At the ML-r2SCAN+rVV10 with HSE06 band edges level, the tetragonal AgAlSe2(101)/trigonal ThCu2P2(0001) heterojunction shows a VBO (AgAlSe2 − ThCu2P2) of -0.98 eV.
At the ML-r2SCAN+rVV10 with HSE06 band edges level, the B1 NaI(100)/trigonal BaMg2Sb2(10-11) heterojunction shows a VBO (NaI − BaMg2Sb2) of -2.52 eV.